Calculated results with some random noise added

## 4H-SiC, F on C's site next to Ti on Si's site
approximate HSE06 results
association energy for F_C(+3) + Ti_Si(0) → F_C–Ti_Si(+3): 0.65 eV

## polar orthorhombic HfO2, lanthanum atom occupying a hafnium site paired with lanthanum on the hafnium site
approximate HSE06 results
energy lowering upon pairing, La_Hf(-1) + La_Hf(-1) → La_Hf–La_Hf(-2): -0.08 eV

## wurtzite GaN in P63mc, complex of indium substituting for gallium and magnesium on the gallium site
approximate HSE06 results
binding energy of the -1 complex: -0.27 eV